Values estimated by a neural network for materials that may not exist:

Compound, Space group, Functional, Remark, Result
YS/AlP(110) Schottky contact, -, ML-r2SCAN with HSE06 band edges, this method failed a lab check, barrier height ΦBn 0.79 eV
WSSe monolayer (S side down) in contact with Pd(111), -, ML-r2SCAN+rVV10, -, unrelaxed work of adhesion 1.32 J m-2
orthorhombic TiPdAs2(120) surface, "Pmc2_1, orthorhombic", ML-RPBE, -, RPBE-calculated hydrogen adsorption energy ΔE_H* -0.03 eV
monoclinic K2NbHfTe4, "P2/m, monoclinic", ML-r2SCAN+rVV10, -, formation enthalpy -0.94 eV/atom
Li-Y-Ti-Zr-O glass (cation ratio Li:Y:Ti:Zr = 35:22:22:21), -, ML-r2SCAN+rVV10, a learned potential made the glass, E 107 GPa
Si27.8Zr9.3Ba5.1O15N42.8 glass, -, ML-r2SCAN+rVV10, a learned potential made the glass, density (d) 3.99 g/cc
Al-Y-Li-O glass (cation ratio Al:Y:Li = 58:26:16), -, ML-r2SCAN+rVV10, a learned potential made the glass, per-atom formation energy -3.31 eV/atom
amorphous Co73P20Ba7, -, ML-DFT (r2SCAN), a learned potential made the glass, per-atom formation energy -0.15 eV/atom